Rough figures, taken from calculations and perturbed at random

1. c-BN, vacant B site and substitutional S on the N site side by side: approximate HSE06 (remark: S_N–v_B(0) has rearranged away from the named sites) E(0/-1) − E_VBM 2.18 eV
2. Hf0.5Zr0.5O2 in hafnia's polar orthorhombic form, with Hf and Zr in alternate (001) planes, complex of F at an O site and F on the O site: approximate HSE06 transition level above valence band (+2/-2) 5.55 eV
3. HfO2 (Pca21), Sc on Hf's site next to Ta on Hf's site: approximate HSE06 (remark: some electrons of Sc_Hf–Ta_Hf(-6) may be the host's own; Sc_Hf–Ta_Hf(-6) may not be converged; some electrons of Sc_Hf–Ta_Hf(-8) may be the host's own; Sc_Hf–Ta_Hf(-8) may not be converged) -6/-8 level relative to the VBM 6.22 eV
4. wurtzite AlN, Ge on Al's site next to Zn on Al's site: approximate HSE06 0/-2 ionization level above the VBM 5.11 eV
5. β-Si3N4, substitutional titanium on the silicon sublattice paired with a missing silicon atom: approximate HSE06 (remark: the host may rearrange around Ti_Si–v_Si(-2); Ti_Si–v_Si(-4) may not be converged; Ti_Si–v_Si can rearrange into a lower defect) thermodynamic -2/-4 level above the valence band 3.34 eV
6. monoclinic ZrO2 (P21/c), substitutional Ga on the Zr site as a nearest neighbour of the Ti_Zr substitutional defect: approximate HSE06 0/-1 level, VBM-referenced 0.55 eV
7. alpha-Al2O3 (R-3c), one F atom in place of a host O atom in the first coordination shell of substitutional C on the O site: approximate HSE06 (remark: C_O–F_O(+4) may not be converged) energy of the +4/+3 transition above the valence band top 1.59 eV
8. 4H-SiC (P63mc), Si occupying one C site in the first coordination shell of a vacancy on the C sublattice: approximate HSE06 (remark: Si_C–v_C(-2) can rearrange into a lower defect; Si_C–v_C can rearrange into a lower defect) energy of the -1/-2 transition above the valence band top 2.9 eV
9. wurtzite GaN (P63mc), Li-on-Ga substitution and substitutional As on the N site on neighbouring sites: approximate HSE06 (remark: As_N–Li_Ga can rearrange into a lower defect) +1/0 level relative to the VBM 0.63 eV